# Properties predicted by machine learning for known or invented materials (not simulated directly)

ML-r2SCAN meta-GGA gives K2Mg3Zn26Ir6Pt3 (Pmmn) a R at λ = 550 nm of 54.6 %.
ML-r2SCAN meta-GGA predicts that monoclinic MnNiP4 (P2/m, No. 10) has a R at λ = 550 nm of 48.3 %.
ML-r2SCAN meta-GGA gives tetragonal CuAl8 (I4/mmm, No. 139) a R at λ = 550 nm of 85.2 %.
ML-r2SCAN meta-GGA gives tetragonal CaMgIn5 (P4/mmm, No. 123) a R at λ = 550 nm of 77.3 %.
ML-r2SCAN meta-GGA gives tetragonal Ca2Ni3CuP4 (P-4m2, No. 115) a R at λ = 550 nm of 38.4 %.
ML-r2SCAN+rVV10 predicts that La4BiSn2S2 (C2/m) has a R at λ = 550 nm of 36.9 %.
ML-r2SCAN meta-GGA predicts that rhombohedral Hf3ZrBN3 (R3m, No. 160) has a R at λ = 550 nm of 44.1 %.
ML-r2SCAN meta-GGA gives orthorhombic CuAg8 (Immm, No. 71) a R at λ = 550 nm of 89.1 %.